Values estimated by a neural network for known or invented materials (not simulated directly).

Task: estimate the ML-r²SCAN result for orthorhombic Ti2FeCu3 (Fddd, #70).
Answer: highest plasma frequency 3.3 eV

Task: estimate the ML-r2SCAN+rVV10 result for monoclinic P3La2Rh4 (C2/m, #12).
Answer: highest plasma frequency 3.3 eV

Task: estimate the ML-r²SCAN result for orthorhombic LaPdAl (Imm2, #44).
Answer: highest plasma frequency 3.2 eV

Task: estimate the ML-r²SCAN result for tetragonal Mg2LaIn8 (P4/mmm, #123).
Answer: highest plasma frequency 6.1 eV

Q: What does ML-r²SCAN give for hexagonal Ba2PdMgAl4 (P6_3/mmc, #194)?
A: The highest plasma frequency is 3.5 eV.

Q: What does ML-r²SCAN give for tetragonal Sc2SiAlC (P4/mmm, #123)?
A: The highest plasma frequency is 4.5 eV.

Q: What does ML-r²SCAN give for Sc4Fe3Ir (Pmmm)?
A: The highest plasma frequency is 4.4 eV.

Q: What does ML-r²SCAN give for trigonal Zr4Ga2CO (P-3m1, #164)?
A: The highest plasma frequency is 3.6 eV.

Q: What does ML-r²SCAN give for tetragonal Au2ZnGa2 (P4/mbm, #127)?
A: The highest plasma frequency is 7.1 eV.

Task: estimate the ML-r²SCAN result for monoclinic InPt2Co8 (C2/m, #12).
Answer: highest plasma frequency 5.1 eV

Task: estimate the ML-r²SCAN result for monoclinic VPd4Ge (C2/m, #12).
Answer: highest plasma frequency 3.4 eV

Q: What does ML-r²SCAN give for Cu2TeSe (P-4m2)?
A: The highest plasma frequency is 5.3 eV.

Q: What does ML-r²SCAN give for SrLaAg6Au4 (P4/mmm)?
A: The highest plasma frequency is 5.0 eV.

Task: estimate the ML-r²SCAN result for NbAl2 (P63/mmc).
Answer: highest plasma frequency 3.9 eV

Q: What does ML-r²SCAN give for SrOsGa3 (I4mm)?
A: The highest plasma frequency is 4.5 eV.

Q: What does ML-r²SCAN give for monoclinic Zr3In9Ga8Pt6 (C2/c, #15)?
A: The highest plasma frequency is 3.9 eV.